Estimated by a model fitted to DFT

## m-ZrO2, complex of magnesium on the zirconium site and substitutional antimony on the zirconium sublattice
ML-estimated HSE06 results
remark: shallow levels aren't counted
E(-1/-3) − E_VBM: 3.89 eV

## diamond, 0 state of C-site Br with an adjacent C vacancy
estimated HSE06 results
migration barrier: 8.53 eV

## zinc-blende GaAs, first-neighbour pair formed by the Cd_Ga substitutional defect and Cu on the Ga sublattice
estimated HSE06 results
remark: shallow levels aren't counted
location of ε(-1/-2) above the valence band edge: 0.41 eV

## GaP in F-43m, Se_P–V_P complex [-2], zinc-blende
ML-estimated r2SCAN results
rate-limiting migration barrier: 3.12 eV

## GeO2 in P42/mnm, interstitial S diffusion, rutile, charge +2
surrogate r2SCAN results
diffusion barrier: 1.48 eV

## α-Al2O3, first-neighbour pair formed by Sr on the Al sublattice and a single C atom replacing Al
estimated HSE06 results
association energy for C_Al(+2) + Sr_Al(+1) → C_Al–Sr_Al(+3): 0.84 eV

## β-Ga2O3, single Na interstitial and one Ta atom in place of a host Ga atom side by side
ML-predicted HSE06 results
binding energy with pair and constituents neutral: 0.11 eV

## hexagonal La2O3, substitutional Hf on the La site with interstitial C as its nearest neighbour
ML-predicted HSE06 results
remark: shallow levels aren't counted
charge transition level (+3/+1) below the conduction band minimum: 2.38 eV

## fluorite CaF2, As interstitial with charge -1
ML-r2SCAN results
long-range migration barrier: 0.69 eV

## 3C-SiC, N on Si's site next to interstitial H
ML-HSE06 results
binding energy for N_Si(+1) + H_i(+1) → N_Si–H_i(+2): 0.79 eV

## cubic BAs, nearest-neighbor pair of a fluorine atom at an interstitial site and a tantalum atom occupying a boron site
ML-estimated HSE06 results
association energy for Ta_B(+1) + F_i(-1) → Ta_B–F_i(0): 1.13 eV

## hafnon, HfSiO4, As-on-Si substitution directly beside a single Na atom replacing Si
estimated HSE06 results
binding energy at E_F = mid-gap: 1.06 eV

## alpha-quartz SiO2, defect pair of aluminum at the silicon position and an interstitial vanadium atom
ML-HSE results
E_b (E_F = E_v + E_g/2, > 0 is attractive): 2 eV

## bixbyite In2O3 in Ia-3, S on O's site next to interstitial O
ML-estimated HSE06 results
neutral complex dissociation energy: 0.95 eV

## monoclinic HfO2, C on O's site next to Cd on Hf's site
ML-HSE06 results
remark: shallow levels aren't counted
transition level above valence band (0/-1): 3.49 eV

## rhombohedral YOF, W on interstitial sites, q = +1
ML-predicted r2SCAN results
diffusion barrier: 1.52 eV